Output of a DFT surrogate for materials that may not exist (not simulated directly):

Q: What does ML-r²SCAN+rVV10 with HSE06 band edges give for a ZrB₂(101̄1) (P6/mmm) contact to Bi₁₂SiO₂₀(110) (I23), coincidence cell 2 (remark: this method failed a lab check)?
A: The Schottky barrier height for electrons is 1.23 eV.